Ba2HoInO5 [Cmc21], (100) surface by ML-r²SCAN+rVV10 (remark: 4f levels left out) → predicted gap at face 2.4 eV
Al1 In2 Ni4 Zn1 [P4/mmm] by ML-r²SCAN → wavelength (dip in reflectance) 478 nm